Estimated by a model fitted to DFT

Within ML-r2SCAN+rVV10, Mg2GeO4(110) covered by cubic SrZrO3(110) is found to have a work of separation of 3.17 J m⁻².
Within ML-r2SCAN+rVV10, SiGe(110) covered by YSi(111) (remark: this method failed a lab check: work of separation) is found to have a work of separation of 2.17 J m⁻².
Within ML-r2SCAN+rVV10, Pm-3m YPt3(100) on Fm-3m NaF(100) (remark: this method failed a lab check: work of separation) is found to have a work of separation of 0.56 J m⁻².
PtCoO2(01-12) covered by NbRu(101) was studied in ML-r2SCAN+rVV10, where its work of separation equals 3.71 J m⁻².
Zn(10-10) covered by Ti5Si3(10-10) was studied in ML-r2SCAN+rVV10, where its work of separation equals 3.3 J m⁻².
Within ML-r2SCAN+rVV10, Si(100) covered by SiS2(010) is found to have a work of separation of 0.27 J m⁻².
Sr4P2O(110) covered by TlInSe2(100) was studied in ML-r2SCAN+rVV10, where its work of separation equals 0.46 J m⁻².
Within ML-r2SCAN+rVV10, Fm-3m Ac(111) on Fm-3m Yb(111) is found to have a work of separation of 1.49 J m⁻².